Estimated by a model fitted to DFT

We ran estimated r2SCAN+rVV10 on Fm-3m PbS(100) covered by P4/nmm LaCuOSe(100) and found that its W_sep is 0.66 J/m².

We ran estimated r2SCAN+rVV10 on R-3m Sr₂NI(10-14) covered by Cmc2₁ Ag₅SbS₄(010) and found that its W_sep is 0.66 J/m².

We ran estimated r2SCAN+rVV10 on Fd-3m Ge(100) covered by P-43m Cu₃NbSe₄(100) and found that its W_sep is 0.79 J/m².

We ran estimated r2SCAN+rVV10 on P-3m1 SrMg₂Bi₂(0001) covered by P-3m1 BaMg₂P₂(0001) and found that its W_sep is 0.86 J/m².

We ran estimated r2SCAN+rVV10 on the Zr(0001)–C-terminated Ti₃AlC(111) (antiperovskite structure) interface (remark: this method has passed no lab check, and failed one on pairs that react) and found that its W_sep is 4.59 J/m².

When I-4 BPO₄(100) covered by Fd-3m LaMg₂(100) is calculated with estimated r2SCAN+rVV10 (remark: this method failed a lab check: work of separation), the W_sep is 0.89 J/m².

We ran estimated r2SCAN+rVV10 on Pm-3m Ca₃SnO(110) covered by Fd-3m MgCu₂(110) (remark: this method failed a lab check: work of separation) and found that its W_sep is 1.83 J/m².

We ran estimated r2SCAN+rVV10 on Im-3m Na(110) covered by Fm-3m Rh(111) and found that its W_sep is 1.64 J/m².